Surrogate-model predictions

ML-r2SCAN+rVV10 gives the Y2BiO2(001)/ZnGeP2(110) interface (remark: this method failed a lab check: work of separation) a W_sep of 2.38 J m-2. ML-r2SCAN+rVV10 gives the NaMgF3(001)/MoO3(100) interface a W_sep of 0.2 J m-2. ML-r2SCAN+rVV10 gives the V3Sb(100)/Re(0001) interface a W_sep of 4.52 J m-2. ML-r2SCAN+rVV10 gives the AuSn(10-11)/TiB2(10-12) interface a W_sep of 2.72 J m-2. ML-r2SCAN+rVV10 predicts that the Mo2GaC(10-12)/β-MoTe2(001) interface has a W_sep of 1.2 J m-2. ML-r2SCAN+rVV10 gives Pm-3m HfIr3(111) on P6/mmm TaB2(0001) a W_sep of 5.8 J m-2. ML-r2SCAN+rVV10 predicts that the Zr2Se(010)/hexagonal Co(10-10) interface has a W_sep of 3.63 J m-2. ML-r2SCAN+rVV10 predicts that I41/amd Mo2N(101) on Fm-3m Rb2Se(111) (remark: this method failed a lab check: work of separation) has a W_sep of 0.5 J m-2. ML-r2SCAN+rVV10 gives the TiRu(111)/Ta2GaC(0001) interface a W_sep of 5.07 J m-2. ML-r2SCAN+rVV10 predicts that P63/mmc Tm(0001) on P6422 TaSi2(0001) has a W_sep of 3.55 J m-2. ML-r2SCAN+rVV10 gives the Co2Si(001)/Pb(100) interface a W_sep of 1.98 J m-2. ML-r2SCAN+rVV10 predicts that the Na(111)/Cr3C(010) interface has a W_sep of 1.5 J m-2.